# Values estimated by a neural network (not simulated directly)

amorphous P–C–N (2 at.% P, 93 at.% C and 5 at.% N, 3.057 g/cm3) was studied in ML-r2SCAN+rVV10 (remark: a learned potential made the glass), where its formation energy equals 0.6 eV/atom.

Within ML-HSE06, Sr6PtO8 (Cmmm, No. 65) is found to have an estimated band gap of 3.3 eV.

Within ML-r2SCAN, EuSi2 on Si(110), with segregated Ti is found to have an interface energy of 0.8 J/m².

Within ML-r2SCAN, a (112)-oriented surface of SrHgO2 (I4/mcm, No. 140) is found to have an ionization energy of 5.0 eV.

The (11-20) surface of Bi3ScO6 (R-3) was studied in ML-r2SCAN, where its ionization energy equals 4.8 eV.

Within ML-r2SCAN+rVV10, a W(110)/diamond-type C(111) stack (remark: this method failed a lab check) is found to have a work of separation of 3.0 J/m².

Within ML-HSE06, In2WN4 (I-4, No. 82) is found to have an estimated band gap of 2.5 eV.

the interface between Ta2Co and Si(001), with Ga segregated at the interface was studied in ML-r2SCAN with HSE06 band edges (remark: this method failed a lab check), where its electron barrier equals 0.5 eV.